Machine-learning estimates, not calculations

* ZrO2 [P21/c], Co atom at an interstitial site with charge +3, monoclinic: ML-predicted r2SCAN energy barrier for diffusion (excluding formation) 3.37 eV